Machine-learning estimates, not calculations

wurtzite AlN, As atom at an interstitial site in charge state +1 by ML-HSE06 -> kinetic barrier to long-range diffusion 1.18 eV
Ge [Fd-3m], Au in interstitial configuration with charge +1, diamond-cubic by ML-estimated r2SCAN -> migration energy 0.19 eV
orthorhombic Si2N2O, one As atom in place of a host N atom adjacent to Ga at a site normally held by O by estimated HSE06 (remark: shallow levels aren't counted) -> energy of the +2/+1 transition above the valence band top 1.4 eV
quartz-type GeO2, As interstitial with charge +5 by ML-predicted r2SCAN -> migration barrier 1.52 eV
β-Si3N4 [P63/m], C_N-Sn_Si complex by estimated HSE06 -> binding energy, neutral complex from neutral partners 0.16 eV
wurtzite GaN, C_Ga substitutional defect adjacent to the O_i defect by estimated HSE06 -> binding energy (positive if they attract) (C_Ga(+1) + O_i(0) → C_Ga–O_i(+1)) 1.42 eV
Ga2O3 [C2/m], interstitially diffusing Pd with charge +2, β-phase by ML-predicted r2SCAN -> rate-limiting migration barrier 0.79 eV
4H-SiC, nearest-neighbour configuration of B substituting for C and F at a site normally held by C by ML-predicted HSE06 -> Fermi-level-dependent binding energy at the valence band's top 0.9 eV